Q: What does ML-r2SCAN+rVV10 give for SnSr32Ge7Se40 (space group I4, #79) (remark: without LO-TO splitting)?
A: The highest optical phonon frequency at Γ is 211 cm^-1.

Task: estimate the ML-r2SCANh result for NaNi3H2As3O12 (space group C2/c, #15) (remark: without LO-TO splitting).
Answer: highest optical phonon frequency at Γ 2879 cm^-1